Compound; Space group; Case; Functional; Remark; Result
Cu3Au (111)–thortveitite-structured Y2Si2O7 (110) interface; -; -; ML-r²SCAN+rVV10 with HSE06 band edges; -; Ec − EF at the interface 2.74 eV
monoclinic lanthanum yttrium scandium nitride (La3Y7Sc2N12); P2/c, #13; -; ML-r²SCAN; -; ΔEf -1.80 eV/atom
Ag (111)–lithiophosphate-structured Li3PO4 (110) interface; -; -; ML-r²SCAN+rVV10 with HSE06 band edges; -; Ec − EF at the interface 4.86 eV
AuW2O2Se6 homobilayer; -; -; ML-r²SCAN+rVV10; this method failed a lab check; W_sep 0.325 J/m^2
BiScO3/CaHf0.25Sn0.75O3 heterostructure, (001) orientation, at the in-plane lattice constant of BaSn0.5Ti0.5O3; -; -; an ML model of a dielectric-dependent hybrid with spin–orbit coupling; this method failed a lab check; conduction band offset (CaHf0.25Sn0.75O3 relative to BiScO3) 0.46 eV
rhombohedral AgAlO8Se2; R-3, #148; -; ML-r²SCAN+rVV10; -; rigidity modulus 32.1 GPa
TaC (100) on a Cu2ZnSnS4 (001) substrate; -; -; ML-r²SCAN+rVV10; this method failed a lab check; ideal work of separation 1.40 J/m^2
AlPS4; P-42c; S on Al's site; ML-r²SCAN+rVV10 with HSE06 band edges; further charges may be stable; (0/−) charge transition level above the VBM 1.33 eV
tetragonal cerium bismuth plutonium oxide (CeBiPuO2); I4mm, #107; Pu/Bi site exchange, charge: 0; ML-r²SCAN; -; close anti-site pair energy 5.15 eV
rhombohedral gadolinium mercury oxide (GdHgO2); R-3m, #166; (01-12) surface; ML-r²SCAN+U; -; IP 5.36 eV
orthorhombic rubidium gold oxide (Rb4AuO); Cmcm, #63; (111) surface; an ML model of the study of adsorption in HSE06 (starting from r²SCAN+rVV10's structures); -; E_ads(C) from HSE06 4.21 eV
triclinic Eu2Ge4K4O16U; P-1, #2; -; ML-r²SCAN; -; electron effective mass 35 m₀
tetragonal CuFe2In3Se8Zn2; I-42m, #121; temperature: 300; ML-r²SCAN; -; isotopically pure average lattice thermal conductivity at 300 K (r2SCAN, BTE) 5.3 W m-1 K-1
orthorhombic B2BaC5Yb; Amm2, #38; -; ML-GGA-PBEsol; -; rigidity modulus 73 GPa
tetragonal BaGeIr2P; I4mm, #107; -; ML-r²SCAN; -; plasma frequency 3.62 eV
Nb3B4 (001) on a HoRh (110) substrate; -; -; ML-r²SCAN+rVV10; this method failed a lab check; ideal work of separation 3.42 J/m^2
monolayer BiOI on CuZn(110); -; -; ML-r²SCAN+rVV10 with HSE06 band edges; this method failed a lab check; Ec − EF at the interface -0.32 eV
TiS/InAlAs2 (001); -; -; ML-r²SCAN with HSE06 band edges; this method failed a lab check; Ec − EF at the interface 0.64 eV
Pnma PdGe(111) on F-43m InP(110); -; -; ML-r²SCAN+rVV10; this method failed a lab check; ideal work of separation 1.42 J/m^2
non-crystalline Cu63Si17B20; -; -; ML-r²SCAN; a learned potential made the glass; energy of formation from the elements 0.11 eV/atom
bismuth in tungsten at 700 K; -; -; ML-r²SCAN; -; GB segregation free energy -2.32 eV
Mo2S3/In2AsP (001); -; -; ML-r²SCAN; -; interface energy E_int 0.49 J/m^2
rhombohedral rubidium lithium tantalum oxide (RbLi6TaO6); R-3m, #166; (10-11) surface; ML-r²SCAN; -; IP 3.71 eV
Sc5Si3 on BeTe(110); -; -; ML-r²SCAN; -; interface energy E_int -0.13 J/m^2